Surrogate-model predictions

* rhombohedral LiTaO3, interstitial Au atoms in the -1 charge state: ML-predicted r2SCAN activation energy for migration 0.96 eV
* SiC, interstitial Nb, q = +1, 3C: ML-predicted r2SCAN hopping barrier for long-range diffusion 1.67 eV
* Hf0.5Zr0.5O2 in hafnia's polar orthorhombic form, with Hf and Zr in alternate (001) planes, Li in place of one Hf atom next to a C atom at an interstitial site: ML-predicted HSE06 (remark: shallow levels aren't counted) transition level above valence band (-3/-5) 4.43 eV
* wurtzite AlN, Fe on Al's site next to Na on Al's site: ML-predicted HSE06 Fermi-level-dependent binding energy at the conduction band's bottom -0.95 eV
* wurtzite GaN (P63mc), Be_i interstitial beside a Cl_N substitution: ML-estimated HSE06 association energy for Cl_N(+2) + Be_i(+2) → Cl_N–Be_i(+4) -1.74 eV
* monoclinic HfO2 (P21/c), tantalum substituting for hafnium beside a niobium atom occupying a hafnium site: ML-predicted HSE06 (remark: shallow levels aren't counted) E_C − ε(-1/-2) 0.31 eV
* zinc-blende GaP, Al on Ga's site next to Fe on Ga's site: surrogate HSE06 binding energy (positive if they attract) (Al_Ga(0) + Fe_Ga(0) → Al_Ga–Fe_Ga(0)) 0.05 eV
* germanium, complex of zinc on the germanium site and an extra, interstitial manganese atom: ML-estimated HSE06 binding energy (Fermi level at the valence band's top) 1.46 eV
* zinc-blende GaSb, complex of iodine substituting for antimony and a Nb_Ga substitution: surrogate HSE06 (remark: shallow levels aren't counted) +2/0 charge-state transition energy above the VBM 0.56 eV
* alpha-quartz SiO2 (P3221), oxygen interstitial beside carbon substituting for oxygen: ML-estimated HSE06 binding energy for E_F pinned at the conduction band's bottom -2.24 eV
* periclase (MgO), nearest-neighbor pair of a Ge_Mg substitution and Ga substituting for Mg: ML-HSE06 (remark: shallow levels aren't counted) transition level above valence band (+1/-1) 5.45 eV
* YF3 (Pnma), 0 state of interstitial Se, orthorhombic: estimated r2SCAN energy barrier for diffusion (excluding formation) 0.53 eV